La3NiRh8 (No. 166) by ML-r²SCAN → B0 157 GPa
HfNbN2 (No. 12) by ML-r²SCAN → B0 290 GPa